According to ML-r2SCAN with HSE06 band edges, the interface between RuGa and cadmium selenide (000-1) (remark: this method failed a lab check) has a Schottky barrier to the conduction band of 0.2 eV. According to ML-r2SCAN with HSE06 band edges, ScB12 on Ge(111) (remark: this method failed a lab check) has a Schottky barrier to the conduction band of 0.5 eV. According to ML-r2SCAN+rVV10, bilayer CrPSe4 (remark: this method failed a lab check) has an interlayer separation energy of 0.27 J m-2. According to ML-RPBE, the (001) surface of TiCuGe (Pnma) has a H adsorption energy (RPBE) of -0.5 eV. According to ML-DFT (r2SCAN), amorphous (HfO2)0.704(SiO2)0.276(Al2O3)0.02 (remark: a learned potential made the glass) has a static relative permittivity ε_r of 13. According to ML-r2SCAN+rVV10 with HSE06 band edges, S_As in CaInAsS (R3m) (remark: further charges may be stable) has a (0/+1) defect level above the top of the valence band of 1.3 eV. At the ML-r2SCAN+rVV10 level, amorphous (Ta2O5)0.356(ZnO)0.356(Al2O3)0.126(ZrO2)0.163 (remark: a learned potential made the glass) shows an E of 104 GPa. According to ML-DFT (r2SCAN), V_N^0 in Mg12AgP3N4 (Im-3m) (N-rich) has a formation enthalpy of 3.1 eV. According to ML-DFT (r2SCAN), Vac_V^0 in VPt2Al8 (P1) (V-rich) has a formation enthalpy of 1.6 eV. At the ML-DFT (r2SCAN) level, amorphous Al50Sr34N16 (at.%) (remark: a learned potential made the glass; the modulus is about 15% above a fully relaxed glass's) shows an E of 51 GPa. According to ML-hybrid DFT (HSE06), CaVSbO6 (P-31c) has an estimated energy band gap of 3.2 eV. At the ML-DFT (r2SCAN) level, a dilute Ru solute in Y (P63/mmc) shows a solution energy relative to the elemental solute of 0.2 eV. According to ML-r2SCAN+rVV10, the (0001) surface of SrZrSe3 (P-3) has a valence band maximum below the vacuum level of 5.3 eV. At the ML-r2SCAN with HSE06 band edges level, La_Ba in BaMg(CO3)2 (R-3c) (in the growth that favours it most) (remark: further charges may be stable) shows a formation energy with the Fermi level at midgap of 0.7 eV. According to ML-DFT (PBEsol), a (21-30) slab of Ta3AsSe3 (P63/m) has a specific surface energy of 1.1 J m-2. At the ML-DFT (r2SCAN) level, a crystalline Ti3YN4/hafnium oxide gate stack (remark: a learned potential made the glass) shows an unrelaxed interfacial separation energy per unit area of 2.0 J m-2. At the ML-hybrid DFT (HSE06) level, BaSnSeO6 (P-6c2) shows an ion-clamped dielectric constant of 3.2. At the ML-r2SCAN+rVV10 level, I41/amd Sn(100) on R-3c AlF3(11-20) (remark: this method failed a lab check) shows a work of interfacial separation of 0.2 J m-2. According to ML-DFT (r2SCAN), BaGa2Si2 (I4/mmm) has a room-temperature resistivity of 25 uOhm cm. According to ML-DFT (r2SCAN), TeO2F (Imm2) has an estimated energy band gap of 2.6 eV. At the ML-DFT (r2SCAN) level, the a-SiO2/a-HfO2 heterostructure with a ternary oxide interlayer of 50 cation% Ce and 50 cation% Eu (remark: a learned potential made the glass; this method failed a lab check; the HfO2 is largely crystalline) shows a threshold voltage shift of -0.45 V. At the ML-hybrid DFT (HSE06) level, Nb_i in Sr2NbWN5 (Cmc21) (remark: further charges may be stable) shows a (−1/0) defect level above the top of the valence band of 2.6 eV. At the ML-r2SCAN+rVV10 level, Cd2CaS3 (Cmc21) (temperature: 300) shows a r2SCAN-BTE orientationally averaged lattice thermal conductivity at 300 K in the isotopically pure limit of 3.2 W/(m K). At the ML-DFT (r2SCAN) level, CaHf2ZrN4 (P21/m) shows a formation energy from the elements of -1.9 eV per atom. At the ML-DFT (r2SCAN) level, a (001) slab of Ba2ReO4 (Pbca) shows a valence band maximum below the vacuum level of 1.5 eV. At the ML-r2SCAN, quasi-harmonic to first order level, NiO2 (P42/mnm) shows a mean linear thermal expansion coefficient at 300 K from r2SCAN of 6 ppm/°C. At the ML-r2SCAN+rVV10 level, BaSrMnSn2 (P-4m2) shows an estimated energy band gap of 0.0 eV. According to ML-hybrid DFT (HSE06), CsRbPbS3 (P-1) has an ion-clamped dielectric constant of 3.9. According to ML-DFT (r2SCAN), La2C (P-3m1) (remark: without LO-TO splitting) has an ω_max(Γ) of 325 1/cm. At the ML-r2SCAN+rVV10 level, niobium diselenide/lead iodide monolayer shows an unrelaxed separation energy per unit area of 0.2 J m-2. At the ML-DFT (r2SCAN) level, NbV5Ir2 (P-4m2) shows a formation energy from the elements of -0.5 eV per atom. At the ML-r2SCAN+rVV10 level, an orthorhombic chromium monoboride (010)/orthorhombic lanthanum yttrium oxide (110) stack (remark: this method failed a lab check) shows a work of interfacial separation of 1.8 J m-2.